| Compound | Space group | Case | Method | Remark | Result |
|---|---|---|---|---|---|
| Ba3CoON2 | #123 | - | ML-r2SCAN | without LO-TO splitting | maximum zone-center phonon frequency (no LO-TO splitting) 730 cm⁻¹ |
| InS (010) on top of SrGa4 (112), lattice match 2 | - | - | ML-r2SCAN+rVV10 | this method failed a lab check | ideal work of separation 1.11 J/m^2 |
| HfSe2 monolayer on a ZrSiSe electrode | - | - | ML-r2SCAN+rVV10 | - | ideal work of separation (unrelaxed) 0.26 J/m^2 |
| C18H13N5 | P4/mnc | - | ML-r2SCAN+rVV10 | - | electron band mass 5.3 m_e |
| Y5Rh2 | #147 | - | ML-r2SCAN | - | estimated energy gap 0.00 eV |
| MgHgSi2P4 | I-4 | Li on Hg's site | ML-r2SCAN with HSE06 band edges | further charges may be stable | acceptor ionization energy (0/−) 0.07 eV |
| TiZn2 on AlN(000-1) | - | - | ML-r2SCAN | - | interface energy 1.62 J/m^2 |
| Sb2FeRu | #123 | - | ML-r2SCAN | - | free-carrier plasma frequency 3.20 eV |
| La6Zr8Al8Ga3Pd3Au | #143 | - | ML-r2SCAN | - | estimated energy gap 0.00 eV |
| Pt (110) on top of Gd2O3 (110) | - | - | ML-r2SCAN+rVV10 | this method failed a lab check | ideal work of separation 2.10 J/m^2 |
| Fd-3m ZnGa2O4(111) on P63/mmc MoSe2(0001), fit 2 | - | - | ML-r2SCAN+rVV10 with HSE06 band edges | - | valence band step from MoSe2 to ZnGa2O4 -0.40 eV |
| a-ZrO2 with a FePb metal gate | - | - | ML-r2SCAN | a learned potential made the glass | work of separation W_sep without relaxation 0.16 J/m^2 |
| CaSc2O4 | #63 | interstitial scandium (Sc(i)), in the growth that favours it most | ML-r2SCAN with HSE06 band edges | further charges may be stable | energy of defect formation with the Fermi level at the gap centre -1.20 eV |
| glassy hafnium lanthanum tantalum oxide (La/(Hf+La+Ta) = 0.42, Ta/(Hf+La+Ta) = 0.07) | - | - | ML-r2SCAN | a learned potential made the glass | ε(0) 21.9 |
| Rb3Au2Br | #164 | - | ML-r2SCAN | - | effective mass of holes 0.86 m_e |
| SrSn6PbBr16 | #5 | - | ML-r2SCAN+rVV10 | - | electron band mass 0.87 m_e |
| WRh5(021) surface | #65 | - | ML-r2SCAN | - | adsorption energy E_ads of F at the r2SCAN level -1.03 eV |
| glassy phosphorus silicon oxide (Si/(P+Si) = 0.35) | - | - | ML-r2SCAN+rVV10 | a learned potential made the glass | formation energy relative to the pure elements -2.47 eV/atom |
| KNb0.5Ta0.5O3/PbTiO3 heterostructure, strained to YScO3 (001) | - | - | an ML model of a dielectric-dependent hybrid with spin–orbit coupling | this method failed a lab check | conduction band step from KTa0.5Nb0.5O3 to PbTiO3 0.20 eV |
| Sr5Al5Si | #187 | - | ML-r2SCAN | - | free-carrier plasma frequency 2.37 eV |
| BiOI monolayer on a WSi2 (110) electrode | - | - | ML-r2SCAN+rVV10 | - | ideal work of separation (unrelaxed) 0.60 J/m^2 |
| a-HfO2 with a RuTc metal gate, interfacial oxygen 7 nm⁻² | - | - | ML-r2SCAN | a learned potential made the glass | work of separation W_sep without relaxation 2.34 J/m^2 |
| V2CdC | P4122 | - | ML-r2SCAN | - | formation energy -0.25 eV/atom |
| BaMoO3 (110)/hexagonal CdS (0001)A Schottky contact | - | - | ML-r2SCAN+rVV10 with HSE06 band edges | this method failed a lab check | Schottky barrier Φn -0.04 eV |